Estimated by a model fitted to DFT

[ML-HSE06 hybrid DFT] AlN, interstitial tantalum (Ta_i) diffusion, triply positive: migration barrier = 1.82 eV
[ML-predicted HSE06 hybrid DFT] tetragonal ZrO2, interstitial nitrogen (N_i) diffusion, singly positive: migration barrier = 1.57 eV
[ML-r2SCAN meta-GGA] AlAs, diffusion of arsenic-site phosphorus via arsenic vacancies, triply positive: migration barrier = 2.09 eV
[ML-predicted r2SCAN meta-GGA] wurtzite BeO, diffusion of beryllium-site tantalum via beryllium vacancies, doubly negative: migration barrier = 2.43 eV
[ML-r2SCAN meta-GGA] GaN, diffusion of gallium-site potassium via gallium vacancies, net charge -5: migration barrier = 2.51 eV
[estimated r2SCAN meta-GGA] SiC (space group P63mc), Ta migration by the interstitial mechanism, 4H, charge +1: migration barrier = 2.4 eV
[ML-HSE06 hybrid DFT] corundum Al2O3, interstitial hafnium (Hf_i) diffusion, net charge 0: migration barrier = 2.15 eV
[surrogate r2SCAN meta-GGA] SiGe (space group F-43m), Co migration by the interstitial mechanism, ordered zinc-blende, charge +2: migration barrier = 0.61 eV